According to ML-r²SCAN+rVV10, a (10-14) slab of Ca$_4$Y$_3$ScTe$_8$ (#166) has a γ$_{surf}$ of 0.53 J m-2.
At the ML-HSE06 on a learned potential's paths level, N migration by the vacancy mechanism in FeAl7N8 (Cm) (charge: -3, path: the easiest) shows a diffusion barrier of 2.83 eV.
At the ML-r²SCAN+U level, a (116) slab of CoGaCrO$_4$ (#91) shows a γ$_{surf}$ of 1.74 J m-2.
According to ML-r²SCAN+U, Ba$_3$Li$_2$Zn$_4$O$_{12}$ (#11) has an electron band mass of 1.72 m_0.
At the ML-r²SCAN with hybrid band edges level, a-Al$_{0.5}$Sc$_{0.5}$O$_{1.29}$N$_{0.14}$/4H-SiC (remark: a learned potential made the glass; this method failed a lab check) shows a CBO (Al$_{0.5}$Sc$_{0.5}$O$_{1.29}$N$_{0.14}$ relative to 4H-SiC) of 0.87 eV.
According to ML-r²SCAN+rVV10, Sc3UP3CS16 (P-1) (temperature: 300) has an average LTC at room temperature excluding isotope scattering, from r2SCAN Boltzmann transport calculations of 1.46 W/m-K.
At the ML-r²SCAN+rVV10 level, double-layer NbSeS (remark: this method failed a lab check) shows a work of separation W$_{sep}$ of 0.370 J m-2.
At the ML-r2SCAN meta-GGA level, Zr$_3$AuC (#63) shows a bulk resistivity at room temperature of 56 μΩ cm.
At the ML-r2SCAN meta-GGA level, amorphous C60Ta29Si11 oxide (remark: a learned potential made the glass) shows an ε$_s$ of 8.5.
At the ML-r2SCAN meta-GGA level, a (31-1) slab of WNb$_5$C$_4$ (#12) shows a work function Φ of 3.88 eV.
At the ML-HSE06 hybrid DFT level, the (11-20) surface of BaGeO3 (P63/mmc) (from the bulk band edges) shows a VBM depth below vacuum of 7.26 eV.
At the ML-r2SCAN meta-GGA level, La2TmSi2 (P4/mbm) shows a bulk resistivity at room temperature of 102 μΩ cm.
According to ML-r2SCAN meta-GGA, Ca14La3Ge2Te35Cl15 (Cmcm) (remark: without LO-TO splitting) has a highest Γ-point phonon frequency of 271 cm-1.
At the ML-r²SCAN+rVV10 level, the Zn(0001)/zircon-structured YVO$_4$(110) interface (remark: this method failed a lab check) shows a W$_{sep}$ of 0.45 J m-2.
At the ML-HSE06 hybrid DFT level, a (10-10) slab of Zn$_2$Ca$_3$O$_8$ (#186) (from the bulk band edges) shows a VBM depth below vacuum of 5.42 eV.
According to ML-r²SCAN+rVV10, PdPtS$_4$ (#12) has a shear modulus G of 30.0 GPa.